Rough figures, taken from calculations and perturbed at random

approximate HSE06 gives the Ta_Zr-O_i pair in m-ZrO2 (remark: Ta_Zr–O_i(-2) is lower with its parts further apart) a transition level above valence band (-1/-2) of 4.6 eV.
approximate HSE06 gives one Al atom in place of a host Zr atom adjacent to the Ti-on-Hf substitution in HfZrO4 (space group Pc) (an ordered alloy) (remark: the host may rearrange around Al_Zr–Ti_Hf(+1)) a thermodynamic +1/0 level above the valence band of 0.77 eV.